Surrogate-model predictions

| Compound | Space group | Case | Method | Result |
|---|---|---|---|---|
| Y2O3 | - | interstitial I atom in charge state +3, bixbyite | ML-estimated HSE06 | migration barrier 1.78 eV |
| zinc blende cadmium telluride | - | interstitial vanadium diffusion, singly positive | ML-DFT (r2SCAN) | migration barrier 0.71 eV |
| GeO2 | - | interstitial P with charge -1, rutile | estimated r2SCAN | migration barrier 1.51 eV |
| 3C-SiC | - | +2 state of Cu on interstitial sites | estimated HSE06 | rate-limiting migration barrier 1.93 eV |
| β-Ga2O3 | - | Si on interstitial sites in charge state +2 | ML-HSE06 | rate-limiting migration barrier 1.04 eV |
| monoclinic ZrO2 | - | Fe_Zr-V_Zr pair [-4] | ML-HSE06 | diffusion barrier 2.5 eV |
| Al2O3 | - | Cd_Al with a neighbouring V_Al in the -3 charge state, θ-phase | ML-HSE06 | diffusion barrier 2.47 eV |
| Cu2O | Pn-3m | +2 state of Ta_int, cuprite | estimated r2SCAN | migration barrier 1.25 eV |
| zinc-blende ZnSe | - | interstitial Ga atoms in charge state +3 | ML-r2SCAN | diffusion barrier 1.27 eV |
| ZnO | - | Mn(i)^+3, wurtzite | ML-estimated HSE06 | migration enthalpy 0.96 eV |
| SnO | P4/nmm | As_int(-1), tetragonal | ML-estimated r2SCAN | migration barrier 0.97 eV |
| NiSi2 | - | N_Ni + V_Ni complex, fluorite-type | surrogate r2SCAN | hopping barrier for long-range diffusion 2.97 eV |
| Sc2O3 | - | Re on Sc moving with a neighbouring V_Sc, q = -1, bixbyite | ML-estimated r2SCAN | migration barrier 3.16 eV |
| In2O3 | Ia-3 | interstitial C diffusion, bixbyite, charge +4 | estimated r2SCAN | migration barrier 1.76 eV |
| fluorite CaF2 | - | As(i)^-1 | surrogate r2SCAN | activation energy for migration 0.68 eV |
| Si | Fd-3m | vacancy-mediated sodium diffusion, diamond-cubic, on Si's site, paired with a vacancy of Si, charge +1 | ML-r2SCAN | energy barrier for diffusion (excluding formation) 1.86 eV |
| TiO2 | I41/amd | Fe migration by the vacancy mechanism, anatase, on Ti's site, paired with a vacancy of Ti, charge 0 | estimated HSE06 | migration barrier 2.6 eV |
| BAs | - | Ta interstitial in the 0 charge state, zinc-blende | ML-predicted HSE06 | migration energy 2.74 eV |
| germanium | - | interstitially diffusing C, q = -2 | ML-predicted r2SCAN | long-range migration barrier 0.64 eV |
| SnO2 | - | Hf(i) with charge +2, rutile | ML-predicted r2SCAN | migration energy 1.79 eV |
| HfSiO4 | - | interstitial N in the +1 charge state, zircon-type | surrogate HSE06 | diffusion barrier 1.86 eV |
| rhombohedral LaAlO3 | - | diffusing Ni interstitials, q = 0 | surrogate HSE06 | activation energy for migration 1.13 eV |
| zinc-blende AlAs | - | O interstitial carrying total charge -2 | ML-estimated HSE06 | migration energy 2.11 eV |
| GaAs | F-43m | I migration by the interstitial mechanism, zinc-blende, charge +3 | ML-predicted HSE06 | diffusion barrier 1.67 eV |
| TiSi2 | Fddd | B migration by the vacancy mechanism, C54, on Ti's site, paired with a vacancy of Ti | ML-estimated r2SCAN | long-range migration barrier 3.57 eV |
| diamond | - | interstitial B carrying total charge +3 | surrogate r2SCAN | migration barrier 1.22 eV |